{"formula": "amorphous Si94Nb6 oxynitride with 60% N", "xc": "ML-r²SCAN+rVV10", "remark": "a learned potential made the glass", "density [g/cm^3]": 3.02}
{"formula": "amorphous Ta62Ge38", "xc": "ML-r²SCAN+rVV10", "remark": "a learned potential made the glass", "density [g/cm^3]": 13.27}
{"formula": "amorphous Ge13S87", "xc": "ML-r²SCAN+rVV10", "remark": "a learned potential made the glass", "density [g/cm^3]": 2.27}
{"formula": "amorphous Si24Sn48Te28", "xc": "ML-r²SCAN+rVV10", "remark": "a learned potential made the glass", "density [g/cm^3]": 5.27}
{"formula": "a-In0.4Sn0.36Si0.24O1.8", "xc": "ML-r²SCAN+rVV10", "remark": "a learned potential made the glass", "density [g/cm^3]": 5.69}
{"formula": "a-Ge0.72Si0.28O2", "xc": "ML-r²SCAN+rVV10", "remark": "a learned potential made the glass", "density [g/cm^3]": 3.24}
{"formula": "a-Ga0.54P0.32Si0.14O1.89", "xc": "ML-r²SCAN+rVV10", "remark": "a learned potential made the glass", "density [g/cm^3]": 3.50}
{"formula": "a-Zr0.87Sr0.13O1.87", "xc": "ML-r²SCAN+rVV10", "remark": "a learned potential made the glass", "density [g/cm^3]": 5.31}
{"formula": "a-Mo30Se49Te21", "xc": "ML-r²SCAN+rVV10", "remark": "a learned potential made the glass", "density [g/cm^3]": 5.51}
{"formula": "a-Zr0.5W0.3N0.2", "xc": "ML-DFT (r2SCAN)", "remark": "a learned potential made the glass", "density [g/cm^3]": 9.87}
{"formula": "Mo93Sn7 metallic glass", "xc": "ML-DFT (r2SCAN)", "remark": "a learned potential made the glass", "density [g/cm^3]": 9.82}
{"formula": "a-Si0.91Al0.09OxNy (N/(N+O) = 0.72)", "xc": "ML-r²SCAN+rVV10", "remark": "a learned potential made the glass", "density [g/cm^3]": 2.93}
{"formula": "a-La0.65Si0.35OxNy (N/(N+O) = 0.5)", "xc": "ML-r²SCAN+rVV10", "remark": "a learned potential made the glass", "density [g/cm^3]": 5.49}
{"formula": "a-In0.57Ta0.29W0.14O2", "xc": "ML-r²SCAN+rVV10", "remark": "a learned potential made the glass", "density [g/cm^3]": 7.26}
{"formula": "amorphous Si76Zr21Mg3 oxynitride with 36% N", "xc": "ML-r²SCAN+rVV10", "remark": "a learned potential made the glass", "density [g/cm^3]": 3.26}
{"formula": "a-Ba0.54Zr0.29La0.17O1.375", "xc": "ML-r²SCAN+rVV10", "remark": "a learned potential made the glass", "density [g/cm^3]": 5.47}